# Properties predicted by machine learning for real and hypothetical materials (not calculations)

Calculations on KScGeTe3 (space group P2_1/m) with ML-r2SCAN yield a κL (avg., isotopically pure, 300 K, r2SCAN-BTE) of 1.06 W m⁻¹ K⁻¹.
Calculations on Ba2LaCu5Se6 (space group C2/m) (at 300 K) with ML-r2SCAN yield a phonon thermal conductivity of the isotopically pure crystal of 0.88 W m⁻¹ K⁻¹.
With ML-r2SCAN, we obtain for BiScTe2S2 (space group P2_1/c) (temperature: 300) a κL (avg., isotopically pure, 300 K, r2SCAN-BTE) of 1.05 W m⁻¹ K⁻¹.
Calculations on copper manganese oxide (Cu3Mn2O8) (space group Cmce) (T/K = 300) with ML-r2SCAN+U yield a phonon thermal conductivity of the isotopically pure crystal of 8.3 W m⁻¹ K⁻¹.
Calculations on radium lutetium molybdenum oxide (Ra2LuMoO6) (space group Immm) (T/K = 300) with ML-r2SCAN+U yield a phonon thermal conductivity of the isotopically pure crystal of 4.4 W m⁻¹ K⁻¹.
Calculations on lutetium oxysulphide (space group P-3m1) (temperature: 300) with ML-r2SCAN+rVV10 yield a κL (avg., isotopically pure, 300 K, r2SCAN-BTE) of 17.5 W m⁻¹ K⁻¹.
With ML-r2SCAN, we obtain for TiAuIn intermetallic (space group F-43m) (temperature: 300) a κL (avg., isotopically pure, 300 K, r2SCAN-BTE) of 13.0 W m⁻¹ K⁻¹.
With ML-r2SCAN, we obtain for rubidium strontium orthophosphate (space group Pnma) (T/K = 300) a phonon thermal conductivity of the isotopically pure crystal of 1.49 W m⁻¹ K⁻¹.